Predictions of a model fitted to DFT for materials that may not exist (not simulated directly):

When CaMnRhO in F-43m is calculated with ML-r²SCAN, the bulk modulus is 120 GPa.
We ran ML-r²SCAN on ZnBeSi2O6 in Ibam and found that its bulk modulus is 106 GPa.
When Sr7Mg2Ga29Rh6 in P-42m is calculated with ML-r²SCAN, the bulk modulus is 74 GPa.
We ran ML-r2SCAN+rVV10 on SrPb2Se3 in C2/m and found that its bulk modulus is 49.9 GPa.
We ran ML-r2SCAN+U on Ca3MnO5 in I4/mcm and found that its bulk modulus is 98 GPa.
When RbPbAs in P63mc is calculated with ML-r²SCAN, the bulk modulus is 24.0 GPa.
When CaLaIn2NiSb3 in C2 is calculated with ML-r²SCAN, the bulk modulus is 55 GPa.
When Ba4Sr2Mg6O3F18 in Pbam is calculated with ML-r²SCAN, the bulk modulus is 86 GPa.
When CsNb4O5H in P42/mcm is calculated with ML-r²SCAN, the bulk modulus is 149 GPa.
When Ba2BeAs2 in P21/c is calculated with ML-r2SCAN+rVV10, the bulk modulus is 37.8 GPa.
We ran ML-r²SCAN on PbTi2O6 in P31m and found that its bulk modulus is 159 GPa.
We ran ML-r²SCAN on Pd2Pt4Ru in C2/m and found that its bulk modulus is 249 GPa.
When NbPdPtAl in P4mm is calculated with ML-r²SCAN, the bulk modulus is 205 GPa.
We ran ML-r²SCAN on CuAgSe4 in I41/amd and found that its bulk modulus is 55 GPa.
When CoNi2OsPd2Pt3 in I4/mmm is calculated with ML-r²SCAN, the bulk modulus is 236 GPa.
When Ta2Ni2Pt in P4/mbm is calculated with ML-r²SCAN, the bulk modulus is 252 GPa.